The following values are all machine-learning estimates of the named functional's results, rather than calculations or measurements. Some random noise has been added.

For a system consisting of a layer of Au(111) on a substrate of rhenium trioxide-type ReO3(110) with 1.4e15 S atoms per square centimetre sandwiched between them (remark: not checked against measurements), the ML-estimated r2SCAN interfacial work of separation is 0.1 J/m2.
In ML-estimated HSE06, the defect binding energy (pair and separate parts all uncharged, positive means bound) associated with a complex of Cu substituting for Ca and As substituting for Ca at nearest-neighbour separation in CaF2 (Fm-3m) is about 5.86 eV.
The ML-estimated HSE06 neutral binding energy (referenced to the two isolated neutral defects, positive if pairing is favoured) for a pair of adjacent defects in Si comprising Fe occupying one Si site and substitutional Cd is 0.3 eV.
Result for a vacancy left by a missing O atom and substitutional Cl on the O site side by side in quartz-type GeO2 (remark: all defects neutral), ML-estimated HSE06 level, pairwise binding energy: about 1.2 eV.
For reference, the ML-estimated r2SCAN interfacial segregation energy (energy at the preferred interface site, taking the semiconductor interior as zero) for interstitial Na where HfRh3 (relaxed from COD 1537856) meets Si(111) (remark: an idealized interface) is -1.75 eV.
If ML-estimated HSE06 is used for a vacant site bordered by two Mg and one Zn in substitutional positions in Si (remark: all defects neutral), the resulting total binding energy is 5.5 eV.
Turning to a film of Nb(110) on rock salt-type MgO(001) with 2.8 atoms/nm² of S at the interface (remark: not checked against measurements), the ML-estimated r2SCAN work of adhesion (energy per area to part the interface into relaxed surfaces, leaving the impurity where the energy is lower) amounts to 0.3 J/m2.
Evaluating the pair binding energy (energy of the isolated neutral defects minus that of the neutral pair) for S at a site normally held by O adjacent to one Bi atom in place of a host O atom in hexagonal La2O3 with ML-estimated HSE06 gives -0.6 eV.
ML-estimated HSE06 pairing energy (isolated neutral defects minus neutral pair, positive if bound) for the nearest-neighbour pair of an interstitial Ru atom and the Au_Ge substitutional defect in Ge (Fd-3m): about 1.1 eV.
For the bulk-to-interface segregation energy of Hf at an interstitial site at the interface that Si(110) forms with NiGe (MnP type) (remark: an idealized interface), ML-estimated r2SCAN yields -2.87 eV.
With the ML-estimated r2SCAN functional, the segregation energy (best interface site versus semiconductor bulk, negative values favour pile-up) for the Cr_i defect at the interface of TiRh3 (relaxed from COD 1537861) on Si(001) (remark: an idealized interface) works out to about -1.50 eV.
Turning to an overlayer of Bi(0001) on BiOCl(001) (matlockite structure) with 10.8 atoms/nm² of Mg at the buried interface (remark: this method failed a lab check: a work of adhesion's change between two substrates), the ML-estimated r2SCAN+rVV10 relaxed film-substrate work of separation amounts to 0.24 J/m².
With the ML-estimated r2SCAN+rVV10 functional, the interfacial work of separation for a film of Ir(111) on anti-CdI2-type Ta2C(0001) with 1/4 ML of C at the interface (remark: this method has passed no lab check, and failed one on pairs that react) works out to 5.90 J/m2.
With the ML-estimated HSE06 functional, the pairing energy (isolated neutral defects minus neutral pair, positive if bound) for a pair of adjacent defects in 3C-SiC comprising one Ca atom in place of a host Si atom and La on the Si sublattice works out to 0.0 eV.
